Machine-learning estimates, not calculations

1. trigonal Ni2In3(10-10) with a β′-TaRu(110) overlayer: ML-predicted r2SCAN+rVV10 work of separation 3.75 J/m²
2. cubic PbSe(100) with a tetragonal FeNi(001) overlayer: ML-predicted r2SCAN+rVV10 (remark: this method failed a lab check: work of separation) work of separation 1.86 J/m²